Surrogate-model predictions:

With ML-HSE06 on a learned potential's paths, we obtain for Ni hopping between interstitial positions in NiLa3O4 [P1] (ion charge: 2, path: the easiest) a migration barrier of 0.8 eV.